Estimated by a model fitted to DFT

| Crystal | Symmetry | System | Method | Result |
|---|---|---|---|---|
| diamond cubic Si | - | S on Si's site next to interstitial Fe | estimated HSE06 | binding energy evaluated at the conduction band's bottom 0.96 eV |
| 4H-SiC | - | Bi in place of one Si atom next to P in place of one C atom | ML-predicted HSE06 | Fermi-level-dependent binding energy at the valence band's top -0.66 eV |
| cubic GaAs | - | complex of a Si atom occupying a Ga site and substitutional Te on the As sublattice | surrogate HSE06 | E_B (neutral) -0.25 eV |
| cubic Y2O3 | Ia-3 | nearest-neighbor pair of Ti substituting for Y and Ga in place of one Y atom | ML-predicted HSE06 | binding energy of the complex formed via Ga_Y(0) + Ti_Y(-1) → Ga_Y–Ti_Y(-1) 0.44 eV |
| rutile TiO2 | - | one Cr atom in an interstitial position adjacent to the As_Ti substitutional defect | ML-predicted HSE06 | fixed-charge binding energy for As_Ti(+1) + Cr_i(+2) → As_Ti–Cr_i(+3) 0.24 eV |
| zinc-blende GaSb | - | complex of Na substituting for Ga and La at a site normally held by Ga at nearest-neighbour separation | ML-estimated HSE06 | binding energy (positive if they attract) (La_Ga(0) + Na_Ga(-1) → La_Ga–Na_Ga(-1)) 0.16 eV |
| alpha-Ge | - | Te on Ge's site next to interstitial Cr | estimated HSE06 | binding energy associated with Te_Ge(+2) + Cr_i(0) + e⁻ → Te_Ge–Cr_i(+1) 0.49 eV |
| monoclinic HfO2 | - | B on Hf's site next to Ti on Hf's site | ML-HSE06 | binding energy (Fermi level at the conduction band's bottom) -0.5 eV |
| α-quartz SiO2 | - | Be at a site normally held by Si directly beside a single N atom replacing O | ML-estimated HSE06 | binding energy (positive if they attract) (Fermi level at the conduction band's bottom) -2.28 eV |
| monoclinic Ga2O3 | - | complex of one In atom in place of a host Ga atom and an extra F atom between lattice sites at nearest-neighbour separation | ML-estimated HSE06 | binding energy (Fermi level at the conduction band's bottom) 0.25 eV |
| monoclinic ZrO2 | P21/c | complex of beryllium replacing a zirconium atom and a magnesium atom occupying a zirconium site | estimated HSE06 | association energy for Be_Zr(-1) + Mg_Zr(0) → Be_Zr–Mg_Zr(-1) 1.37 eV |
| Hf0.5Zr0.5O2 in hafnia's polar orthorhombic form, with Hf and Zr in alternate (001) planes | - | Cd_Hf-Mg_Hf complex | estimated HSE06 | binding energy (positive if they attract) (Cd_Hf(-1) + Mg_Hf(-1) → Cd_Hf–Mg_Hf(-2)) 0.83 eV |